# Learned estimates of DFT results (not first-principles results)

Q: What does ML-r2SCAN+U and HSE06 give for potassium zinc fluoride (Pm-3m, #221)?
A: The static dielectric constant is 8.6.

Q: What does ML-HSE06 + SOC give for the Ge/GaAsP (43.75% P) interface, (001) orientation, at the in-plane lattice constant of AlAs0.75P0.25 (remark: this method failed a lab check)?
A: The hole barrier from the first layer into the second layer is 0.79 eV.

Task: estimate the ML-DFT-r2SCAN result for CrRh4AgPd2 (P4/mmm).
Answer: bulk modulus B 199 GPa

Q: What does ML-r2SCAN+rVV10 give for glassy B0.57Ti0.23P0.2O1.815 (remark: a learned potential made the glass)?
A: The E is 49.1 GPa.

Task: estimate the ML-DFT-r2SCAN result for Y4Cu3Al (Pmm2).
Answer: bulk modulus B 67 GPa

Q: What does ML-DFT-r2SCAN give for In as a dilute alloying solute in arsenic (I41/amd, #141)?
A: The solution energy referenced to the solute's elemental chemical potential is 0.02 eV.

Task: estimate the ML-r2SCAN+U+rVV10 result for C6H24Sr2N2NiO24 (P-1, #2).
Answer: m_e* 21.4 m0

Q: What does ML-DFT-r2SCAN give for the (10-10) facet of MnSe2Zr6 (P-62m, #189)?
A: The r²SCAN adsorption energy of F is -3.04 eV.

Q: What does ML-r2SCAN+rVV10 with HSE06 band edges give for the Sn (100)–X1 oxyorthosilicate-type La2SiO5 (100) interface?
A: The electron injection barrier is 2.58 eV.

Q: What does ML-r2SCAN+D4 give for Se5Y2 (Cmcm, #63)?
A: The elastic shear modulus is 31.2 GPa.

Task: estimate the ML-r2SCAN with HSE06 band edges result for TaMoN on top of 4H-SiC (000-1) (remark: this method failed a lab check).
Answer: electron injection barrier 1.27 eV

Q: What does ML-r2SCAN+rVV10 give for glassy Ba0.56Ti0.22Al0.22O1.33 (remark: a learned potential made the glass)?
A: The density is 4.70 g/cm3.

Task: estimate the ML-DFT-r2SCAN result for Ba5(PO4)3Cl (P63/m) (remark: without LO-TO splitting).
Answer: highest optical phonon frequency at Γ 1076 cm^-1

Q: What does ML-DFT-r2SCAN give for LiSTl (R-3m, #166) (temp. 300 K)?
A: The lattice contribution to thermal conductivity in the isotopically pure limit is 1.03 W/mK.

Q: What does ML-DFT-r2SCAN give for AlCMn2 (R3m, #160)?
A: The estimated E_gap is 0.00 eV.

Task: estimate the ML-r2SCANh result for AgAl2LiS4 (I-4, #82).
Answer: static dielectric constant 6.8